Surrogate-model predictions

1. α-aluminum oxide (R$\bar{3}$c), nickel–tantalum defect pair (Ni$_{\mathrm{i}}$–Ta$_{\mathrm{Al}}$): ML-predicted HSE06 (remark: shallow levels aren't counted) donor level (0/+) above E$_{v}$ 5.71 eV
2. 4H-SiC (P63mc), Al on Si's site next to In on C's site: surrogate HSE06 (remark: shallow levels aren't counted) double acceptor level (2−/−) above E$_{v}$ 2.51 eV
3. beta-Ga2O3 (C2/m), Al on Ga's site next to interstitial Cr: ML-HSE06 (remark: shallow levels aren't counted) double donor level (+/2+) above E$_{v}$ 2.78 eV
4. quartz (silica) (P3$_{2}$21), sodium–hafnium defect pair (Na$_{\mathrm{Si}}$–Hf$_{\mathrm{Si}}$): ML-estimated HSE06 (remark: shallow levels aren't counted) triple acceptor level (3−/2−) above E$_{v}$ 4.27 eV